Learned estimates of DFT results (not first-principles results):

Sc₄Nb₅C₄Ge₅ (P6₃mc) was studied in ML-r²SCAN, where its incompressibility equals 157 GPa.
Within ML-r2SCAN+rVV10 with HSE06 band edges, a film of tetragonal CuAu(101) on hexagonal YCuO₂(101̄0), fit 2 (remark: this method failed a lab check) is found to have a Schottky barrier height for electrons of 2.15 eV.
Within ML-r²SCAN, ZrO₂ with a WTa metal gate (remark: a learned potential made the glass; this method failed a lab check) is found to have a gate electrode EWF of 3.96 eV.
Within ML-r²SCAN, La₃Al₂In₂BiO₁₂ (C2/m) (evaluated at temperature T = 300 K) is found to have a phonon thermal conductivity of the isotopically pure crystal of 2.79 W/m·K.
Within ML-r²SCAN, BaRu2RhC (R3m) is found to have an E_f of 0.04 eV atom⁻¹.
VSn₃(111) surface (Pm3̄m) was studied in ML-r²SCAN, where its vacuum work function equals 4.17 eV.
Within ML-r2SCAN+rVV10, NiSi(011) covered by Rh(001) (remark: this method failed a lab check) is found to have a work of separation of 4.70 J/m².
A neutral S vacancy (V_S) in ordered SnSe₀.₇₅S₀.₂₅ (P2/c) (S-rich chemical potentials) was studied in ML-r2SCAN+rVV10, where its formation energy equals 2.31 eV.
Within ML-r²SCAN, Sb9O21(VO4) (C2) is found to have an electron band mass of 0.39 mₑ.
Within ML-r²SCAN, a-ITZO (In:Sn:Zn = 66:24:10) (remark: a learned potential made the glass) is found to have an εs of 15.8.
ordered K₀.₂Na₀.₈H (Cm) was studied in ML-HSE06, where its predicted bandgap equals 4.56 eV.
Within ML-r²SCAN, a dilute Y solute in Pd (P63/mmc) is found to have an enthalpy of dissolution of the solute from its elemental form of -3.41 eV.
Within ML-r²SCAN, SrZn11 (Pbam) (remark: without LO-TO splitting) is found to have an ω_max(Γ) of 230 cm-1.
The (103) surface of CaPd7As2 (I4/mmm) was studied in ML-r²SCAN, where its surface energy equals 1.06 J/m².
Within ML-r2SCAN+rVV10, a dilute Sn solute in Sb (R-3m) is found to have an enthalpy of dissolution of the solute from its elemental form of 0.05 eV.
a-Hf-Al-Ba-O (cation ratio Hf:Al:Ba = 67:26:7) was studied in ML-r2SCAN+rVV10 (remark: a learned potential made the glass), where its density equals 7.80 g cm⁻³.
Within ML-r2SCAN+rVV10, EuGd2Te4 (Pnma) is found to have an isotropic average of the lattice thermal conductivity tensor at 300 K without isotopic disorder (phonon Boltzmann equation, r2SCAN meta-GGA) of 1.43 W/m·K.
SnSrS₂ (Pbca) was studied in ML-HSE06, where its predicted bandgap equals 1.95 eV.
BaHf0.75Ti0.25O3/Ba0.5Sr0.5ZrO3 on PrScO3(001) was studied in an ML model of a dielectric-dependent hybrid + spin-orbit coupling (remark: this method failed a lab check), where its conduction band lineup (second layer measured from the first layer) equals 0.80 eV.
orthorhombic SrGd₂O₄(001)/tetragonal Ba₂ZrO₄(001) was studied in ML-r2SCAN+rVV10 (remark: this method failed a lab check), where its work of separation equals 1.02 J/m².
amorphous hafnium-phosphorus-tellurium (37 at.% Hf, 25 at.% P and 38 at.% Te) was studied in ML-r²SCAN (remark: a learned potential made the glass; the modulus is about 15% above a fully relaxed glass's), where its Young modulus equals 50.9 GPa.
Sr₂CuAsN (P2₁/m) was studied in ML-r²SCAN, where its E_f equals -0.80 eV atom⁻¹.
NbCoAl₂ (I4/mmm) was studied in ML-r²SCAN, where its incompressibility equals 162 GPa.
the junction between β-AlIn₀.₂₅Ga₀.₇₅O₃ and β-Al₀.₇₅In₀.₅Ga₀.₇₅O₃ (substrate: β-Al₀.₇₅In₀.₂₅GaO₃(2̄01)) was studied in an ML model of a dielectric-dependent hybrid + spin-orbit coupling (remark: this method failed a lab check), where its valence band lineup (first layer measured from the second layer) equals -0.36 eV.
Ba₁₂TiO₈(O₂)₆(001) surface (P4/nmm) was studied in ML-r2SCAN+rVV10, where its valence band maximum below the vacuum level equals 3.38 eV.
Within ML-r²SCAN, a Rh₂Sn contact to 3C-SiC(110) is found to have a specific interface energy γi of 1.26 J/m².
Within ML-r²SCAN, SiO₂ with a crystalline Zr₃ScN₄ metal gate (remark: a learned potential made the glass; this method failed a lab check) is found to have a gate electrode EWF of 3.13 eV.
Rb₂BaSrBr₆ (P2₁/c) was studied in ML-r2SCAN+rVV10, where its predicted bandgap equals 5.24 eV.
ZnGa₇ (Fm3̄m) was studied in ML-r²SCAN, where its E_f equals 0.13 eV atom⁻¹.
Within ML-HSE06 + spin-orbit coupling, the junction between InAsP (P fraction 0.5625) and Cd₀.₄₃₇₅Mg₀.₅₆₂₅S₀.₄₃₇₅Se₀.₅₆₂₅ (substrate: InP(001)) (remark: this method failed a lab check) is found to have a conduction band lineup (second layer measured from the first layer) of 0.49 eV.
Within ML-r2SCAN on a learned potential's paths, migration of the As vacancy in Mg₂ZnAs₂ (P3m1) (path: the easiest) is found to have a diffusion barrier of 1.10 eV.
Within ML-r²SCAN, the Cu–S antisite pair in CuCoS₂ (P2₁/m) (charge: 0) is found to have a formation energy of a close antisite pair of 3.62 eV.